Machine-learning estimates (not first-principles results):

When the (010) surface of Rh2NiBi (Cmcm) is calculated with ML-r²SCAN, the surface energy is 0.74 J/m².

We ran ML-r²SCAN on the (001) surface of Tm3Ir2 (I4/mmm) and found that its surface energy is 0.89 J/m².

We ran ML-r2SCAN+rVV10 on Rh₃MgB(111) surface (Pm3̄m) and found that its surface energy is 2.40 J/m².

When the (120) surface of CoAs2O7 (Pmm2) is calculated with ML-r²SCAN, the surface energy is 0.46 J/m².

We ran ML-r²SCAN on the (100) surface of Ti4FBi4 (I4/m) and found that its surface energy is 0.38 J/m².

When Ni₁₅Cu₆Al₈Zr₂(100) surface (P4₂/mcm) is calculated with ML-r²SCAN, the surface energy is 2.08 J/m².

We ran ML-r²SCAN on Ag₄YSi₂(120) surface (Cmmm) and found that its surface energy is 1.09 J/m².

When Mo₇Zn(011̄5) surface (R3̄m) is calculated with ML-r²SCAN, the surface energy is 2.99 J/m².

When the (10-11) surface of AlNbO3 (P-6m2) is calculated with ML-r²SCAN, the surface energy is 2.11 J/m².

We ran ML-GGA-PBEsol on AlMg₂Na₂As₃O₁₂(010) surface (Cc) and found that its surface energy is 0.92 J/m².

We ran ML-r²SCAN on Ru₄MnCa₇O₂₄(11̄0) surface (P1̄) and found that its surface energy is 0.52 J/m².

When the (110) surface of Hf6Fe8C3N5 (Pbcn) is calculated with ML-r²SCAN, the surface energy is 2.19 J/m².

When the (010) surface of Yb2Al4Ni3Ag2 (Amm2) is calculated with ML-r²SCAN, the surface energy is 1.38 J/m².

We ran ML-r²SCAN on the (101) surface of C7H16AgB11N4 (P-1) and found that its surface energy is 0.08 J/m².

When RhMoGe(210) surface (Pnma) is calculated with ML-r²SCAN, the surface energy is 1.80 J/m².

We ran ML-r²SCAN on the (10-11) surface of DyCl3 (P-3c1) and found that its surface energy is 0.13 J/m².

We ran ML-r²SCAN on ScSrSi(001) surface (I4/mmm) and found that its surface energy is 0.38 J/m².

We ran ML-r²SCAN on the (10-11) surface of Ca8Pt8WTe7O48 (P312) and found that its surface energy is 1.24 J/m².

When the (310) surface of TiBi2 (I4/mcm) is calculated with ML-r²SCAN, the surface energy is 0.70 J/m².

When the (010) surface of PrCoC2 (Cc) is calculated with ML-r²SCAN, the surface energy is 1.66 J/m².

We ran ML-r²SCAN on Fe₃NbTa₂Si₃(102) surface (Amm2) and found that its surface energy is 2.55 J/m².

We ran ML-r²SCAN on Ti₃₅CuN₃₆(102) surface (P4/mmm) and found that its surface energy is 1.64 J/m².

When Pt₃SrSe₄(210) surface (Pm3̄n) is calculated with ML-r2SCAN+rVV10, the surface energy is 0.89 J/m².

When Au₄Rb₃Fr(101̄7) surface (R3̄m) is calculated with ML-r²SCAN, the surface energy is 0.21 J/m².